ML estimates:

When Li2Gd6MoO15 in R3 is calculated with ML-DFT-HSE06, the electronic dielectric constant is 4.3.
When RhKGeSeS₃ in #148 is calculated with ML-DFT-r2SCAN, the electronic dielectric constant is 6.7.
We ran ML-DFT-HSE06 on AgSnH4Cl2 in P-1 and found that its electronic dielectric constant is 3.8.
When Mg4Sc7AlO16 in P21/m is calculated with ML-DFT-r2SCAN, the high-frequency dielectric constant ε_∞ (r2SCAN) is 3.7.
When In₂Te₂O in #12 is calculated with ML-DFT-HSE06, the electronic dielectric constant is 7.2.
When KNbB2O6 in Pmn21 is calculated with ML-DFT-r2SCAN, the electronic dielectric constant is 3.1.
When MoMgLa₂O₆ in #14 is calculated with ML-r²SCAN and HSE06, the electronic dielectric constant is 4.6.
We ran ML-DFT-HSE06 on MgC2S2O6F6 in R-3 and found that its electronic dielectric constant is 2.1.
When CoRbF₃ in #143 is calculated with ML-DFT-HSE06, the electronic dielectric constant is 2.3.
When P₂S₅ in #15 is calculated with ML-DFT-HSE06, the electronic dielectric constant is 4.8.
When C15H13BrO5S in R3 is calculated with ML-DFT-HSE06, the electronic dielectric constant is 2.8.
We ran ML-DFT-r2SCAN on CdY₂Se₄ in #227 and found that its high-frequency dielectric constant ε_∞ (r2SCAN) is 6.5.